crystal; method; remark; work of separation (WoS) [J/m²]
Os (0001) on Si2N2O (110); ML-r2SCAN+rVV10; this method failed a lab check; 2.1
TiN(001) on LaScO3(100) (orthorhombic perovskite structure); ML-r2SCAN+rVV10; this method failed a lab check; 1.3